## aluminum arsenide (111)B/aluminum fluoride (0001) heterostructure
ML-r²SCAN+rVV10 with HSE06 band edges results
valence band offset (AlAs relative to AlF₃): 6.41 eV

## rhombohedral molybdenum disulfide (0001)/xenon dichloride (110) [I4/mmm] heterostructure, coincidence cell 3
ML-r²SCAN+rVV10 with HSE06 band edges results
valence band offset (MoS₂ relative to XeCl₂): 1.71 eV